Predictions of a model fitted to DFT for real and hypothetical materials:

Calculations on Sr₄Al₆O₁₂Te sodalite with ML-r²SCAN+rVV10 yield a modulus of elasticity of 94 GPa. With ML-r²SCAN, we obtain for AsKP₂ (space group P4/nmm, No. 129) a modulus of elasticity of 31 GPa. Calculations on MgIn2WO6 (space group P1) with ML-r²SCAN+U yield a modulus of elasticity of 169 GPa. With ML-r²SCAN+U, we obtain for Rb6Si10O23 (space group Amm2) a modulus of elasticity of 73 GPa. Calculations on Gd2Sn2O7 (space group Fd-3m) with ML-GGA-PBEsol yield a modulus of elasticity of 248 GPa. Calculations on YO₃Ga₂ (space group P6₃/mmc, No. 194) with ML-r²SCAN yield a modulus of elasticity of 146 GPa. With ML-r²SCAN, we obtain for La₂CuAg (space group Amm2, No. 38) a modulus of elasticity of 31 GPa. Calculations on CeCu₃Co₄O₁₂ (space group Pmma, No. 51) with ML-r²SCAN+U yield a modulus of elasticity of 306 GPa. With ML-r²SCAN, we obtain for LaRh2Ti2 (space group P4/nmm) a modulus of elasticity of 70 GPa. Calculations on Hf2PtGa (space group P21/m) with ML-r²SCAN yield a modulus of elasticity of 163 GPa. Calculations on AgPd₉Cu₂ (space group Pm-3m, No. 221) with ML-r²SCAN yield a modulus of elasticity of 136 GPa. With ML-r²SCAN+rVV10, we obtain for Mg₂ZnTe₁₂P₆ (space group P-42c, No. 112) a modulus of elasticity of 32 GPa. With ML-r²SCAN+rVV10, we obtain for CsIn₄SnTe₆ (space group P-3m1, No. 164) a modulus of elasticity of 30 GPa. Calculations on Sn4Cu3 (space group P6/mmm) with ML-r²SCAN yield a modulus of elasticity of 60 GPa. With ML-r²SCAN, we obtain for CuBi2S2O2 (space group Imm2) a modulus of elasticity of 71 GPa. Calculations on Se4CaO5 (space group C2/c) with ML-r²SCAN yield a modulus of elasticity of 37 GPa.